According to an ML model of a learned potential, amorphous As20Sb13Te67 (at.%) has a dens. of 5.8 g/cm3.
According to ML-HSE06+SOC, Al0.125Ga0.875As0.4375Sb0.5625/In0.6875Al0.3125As on InP(001) (remark: this method failed a lab check) has a valence band offset ΔE_v (positive if lower in In0.6875Al0.3125As) of 0.5 eV.
According to ML-r2SCAN+rVV10, amorphous B69Nb31 oxide (remark: a learned potential made the glass) has an E-modulus of 45 GPa.
According to ML-r²SCAN, Cd9O2S7 (space group P21) has a static ε_r of 10.
According to ML-r²SCAN, monoclinic BaSbF6 (space group C2/m) has an effective mass of a hole (m*_h) of 11 m₀.
At the ML-r2SCAN+rVV10, quasi-harmonic to first order level, cubic YSe (yttrium monoselenide) (space group Fm-3m) shows a r²SCAN orientation-averaged coefficient of linear thermal expansion at 300 K of 13 10⁻⁶/K.
At the ML-HSE06 level, hexagonal CsSn2P3O12 (space group P6_3/mmc) shows a formation enthalpy of -2.2 eV atom⁻¹.
At the ML-r2SCAN+rVV10 level, the rhombohedral Cu3Co4 (41-50) surface (space group R3) shows a surface energy σ of 2.4 J/m².
At the ML-r2SCAN+rVV10 level, Fm-3m Rb2Se(111) on P63mc ZnO(0001)A (remark: this method failed a lab check) shows a work of interfacial separation of 1.0 J/m².
At the ML-r²SCAN level, a neutral Bi vacancy (VBi) in tetragonal Sn3TiBi4Ag4Na4O24 (space group I-42m) (Bi-rich) shows a ΔE_f of 6.5 eV.
At the ML-r2SCAN with HSE06 band edges level, a Fe substitutional on Ti (FeTi) in orthorhombic TiO2 (titania) (space group Pbca) (growth conditions giving the lowest defect formation energy) (remark: further charges may be stable) shows an E_form (E_F at midgap) of 0.7 eV.
At the ML-r2SCAN+U level, CoRhSO6 (space group C2/c) shows a predicted E_g of 0.0 eV.
According to ML-r2SCAN+U, Ba2AgCo3F12 (space group C2/m) has a modulus of rigidity of 23 GPa.
According to ML-r2SCAN+U, tetragonal Sc2La3Na4Ba5O10 (space group I4_1/a) has a modulus of rigidity of 21 GPa.
At the ML-r²SCAN level, a neutral Pt vacancy (VPt) in tetragonal RhPtZr6 (space group I4/mmm) (Pt-rich) shows a ΔE_f of 3.1 eV.
According to ML-r2SCAN+rVV10, orthorhombic HgAuCu (space group Ama2) has a formation enthalpy of 0.0 eV atom⁻¹.
According to ML-r²SCAN, a neutral Rh vacancy in Sc3RhGe3 (space group Pnma) (Rh-rich) has a ΔE_f of 2.7 eV.
At the ML-r²SCAN level, NbNi4Rh (space group F-43m) shows a plasma frequency ω_p of 3.0 eV.
At the ML-r2SCAN+D3 level, amorphous As45S55 (at.%) (remark: a learned potential made the glass) shows a predicted bandgap without tail states of 2.0 eV.
According to ML-r2SCAN+rVV10 with HSE06 band edges, Rh (111) in contact with Ga2O3 (100) (β-gallia structure) has a φ_Bn of 0.8 eV.
At the ML-r²SCAN level, tetragonal Ca3Sb (space group I4/mmm) shows a plasma frequency ω_p of 1.9 eV.
According to ML-r2SCAN+rVV10, bilayer MnAs2Se4 (remark: this method failed a lab check) has an interlayer separation energy of 0.31 J/m².
According to ML-r²SCAN, amorphous SiO2–B2O3–Al2O3 (88.3 mol% SiO2, 8.4 mol% B2O3, 3.4 mol% Al2O3) (remark: a learned potential made the glass) has a static k value of 3.8.
At the ML model of the study of adsorption in HSE06+D4 (starting from r2SCAN's structures) level, the orthorhombic Zr3La2As4P3 (131) surface (space group Cmmm) shows a ΔE_ads(NH) at the HSE06-D4 level of -0.7 eV.
At the ML-r2SCAN+U+rVV10 level, triclinic MnAsO3F·2H2O (space group P-1) shows a bulk modulus of 44 GPa.
At the ML-r²SCAN level, the orthorhombic In6Ba (011) surface (space group Cmcm) shows a work function of 3.6 eV.
According to ML-r²SCAN, the Au_Mg–Mg_Au double antisite in orthorhombic Au2PdMg (space group Cmcm) (charge: 0) has a ΔE for site exchange of a nearby atom pair of 0.8 eV.
At the ML-DD-RSH-CAM level, Li on Sr's site in Ba2SrO3 (space group Immm) (remark: further charges may be stable) shows a transition level ε(1−/0) measured from the VBM of 1.5 eV.
At the ML-r2SCAN+rVV10 level, Cd (0001) in contact with NiSi (111) (MnP structure) (remark: this method failed a lab check) shows a work of separation (WoS) of 1.6 J/m².
According to ML-r2SCAN+rVV10 with HSE06 band edges, Ti2GaN (0001) on ZnTe (100), lattice match 2 (remark: this method failed a lab check) has a φ_Bn of 1.2 eV.
According to ML-HSE06+SOC, the interface of Si0.65625Ge0.34375 with Si0.46875Ge0.46875Sn0.0625, (001) orientation, at the in-plane lattice constant of Ge (remark: this method failed a lab check) has a conduction band offset ΔE_c (positive if lower in Si0.65625Ge0.34375) of 0.3 eV.
According to ML-r²SCAN, tetragonal Ru26Co4NbBe12 (space group P4mm) has a bulk modulus of 251 GPa.